Calculated results with some random noise added

{"formula": "monoclinic HfO2", "case": "Hf-site Ti paired with Li in an interstitial position (Ti_Hf–Li_i)", "xc": "approximate HSE06", "(0/-1) level relative to the valence band maximum [eV]": 5.12}